Machine-learning estimates, not calculations

## LaScO₃(100) (Pnma) with a PbTiO₃(100) (P4mm) overlayer
estimated r²SCAN+rVV10 results
work of separation: 1.8 J/m²

## YTaO₄(010) (P2/c) with a RbTmO₂(0001) (R3̄m) overlayer
estimated r²SCAN+rVV10 results
work of separation: 0.3 J/m²

## PdGe(101) (Pnma) with a Nb₃B₄(001) (Immm) overlayer
estimated r²SCAN+rVV10 results
work of separation: 3.6 J/m²

## Ni₃N(0001) (P6₃22) with a Ni(111) (Fm3̄m) overlayer
estimated r²SCAN+rVV10 results
work of separation: 4.3 J/m²

## Bi₂O₂Se(112) (I4/mmm) with a TiB₂(101̄1) (P6/mmm) overlayer
estimated r²SCAN+rVV10 results
remark: this method failed a lab check: work of separation
work of separation: 1.5 J/m²

## BiGaO₃(010) (Pcca) with a TiAl₃(112) (I4/mmm) overlayer
estimated r²SCAN+rVV10 results
remark: this method failed a lab check: work of separation
work of separation: 0.6 J/m²

## P6/mmm TiB2(10-11) on R-3 CaMgC2O6(21-34)
estimated r²SCAN+rVV10 results
remark: this method failed a lab check: work of separation
work of separation: 0.8 J/m²

## RuO₂(110) (P4₂/mnm) with a HoAs(100) (Fm3̄m) overlayer
estimated r²SCAN+rVV10 results
work of separation: 2.4 J/m²